At the ML-r2SCAN level, LiTiCoSn [P3] shows a bulk modulus of 116 GPa.
According to ML-HSE06, ordered Ba0.5Sr0.5IrF6 [I4_1/a] has an estimated band gap of 2.40 eV.
According to ML-r²SCAN+rVV10, BaF2(110) with a KMgF3(100) overlayer (remark: this method failed a lab check) has a work of separation of 0.80 J/m².
According to an ML model of the study of adsorption in HSE06+D4 (starting from r²SCAN's structures), the (100) surface of AgPtTe [P213] has an adsorption energy of CO by HSE06+D4 of -1.15 eV.
According to ML-r²SCAN and r²SCAN+rVV10, SbH4C4N3O2 [C2/c] has a static dielectric constant of 6.52.
According to ML-r2SCAN, Nb2GaSi [R-3m] has a plasma frequency of 5.05 eV.
At the ML-r²SCAN with HSE06's shift level, melt-quenched amorphous As0.21Te0.46Se0.33 (remark: a learned potential made the glass; this method failed a lab check) shows an estimated Tauc gap of 0.81 eV.
According to ML-HSE06 + SOC, a Si1−xGex (x = 0.6875)/GaAs0.375P0.4375Sb0.1875 heterostructure (substrate: Si0.75Ge0.25(001)) (remark: this method failed a lab check) has a hole barrier from the first layer into the second of 0.13 eV.
According to ML-r²SCAN with HSE06's shift, melt-quenched amorphous SiYBOxNy (Si:Y:B = 69:19:12, O:N = 67:33) (remark: a learned potential made the glass; this method failed a lab check) has an estimated Tauc gap of 5.05 eV.
At the ML-r2SCAN level, La2CTe [Fd-3m] shows a shear modulus of 38.6 GPa.
At the ML-r²SCAN+rVV10 with HSE06 band edges level, Sr-terminated SrSnO3(010) with a Re(0001) overlayer shows an electron barrier of 0.14 eV.
According to ML-r2SCAN, the (112) surface of Ca2Pt4Nb2As [I-4m2] has a surface energy of 1.24 J/m².
According to ML-r2SCAN, YRhPdCaAs [P4/nmm] has an estimated band gap of 0.00 eV.
According to ML-r²SCAN+rVV10, GaAs(100) with a Cr3C2(001) overlayer (remark: this method failed a lab check) has a work of separation of 2.84 J/m².
At the ML-r2SCAN level, ScMn4B4 [P4_2/n] shows a bulk modulus of 170 GPa.
At the ML-HSE06 level, amorphous As18Si18Se64 (remark: a learned potential made the glass) shows an estimated gap without tail states of 2.62 eV.
At the ML-r²SCAN+rVV10 level, amorphous Sn60In27Al13 oxide (remark: a learned potential made the glass) shows a formation energy of -1.92 eV/atom.
According to ML-r²SCAN+rVV10 with HSE06 band edges, SrHfO3(001) with a Cu3Au(111) overlayer has an electron barrier of 2.31 eV.
At the ML-r2SCAN level, the (111) facet of MgAuGe [F-43m] shows a surface energy of 0.82 J/m².
According to ML-r2SCAN, HfZr2GeO8 [I-42m] has an electronic permittivity of 4.75.
At the ML-PBEsol + SOC level, ThRhGe [I4/mmm] shows a phonon-limited resistivity at 300 K of 59 μΩ cm.
At the ML-r²SCAN with HSE06 band edges level, Nb3Au on top of O-terminated diamond(100) (remark: this method failed a lab check) shows an electron barrier of 3.21 eV.
At the ML-r²SCAN+rVV10 with HSE06 band edges level, CaWO4(112) with a Pt3Sn(111) overlayer shows an electron barrier of 1.87 eV.
According to ML-r2SCAN, VCoSi on 4H-SiC(000-1) has an interface energy of 2.66 J/m².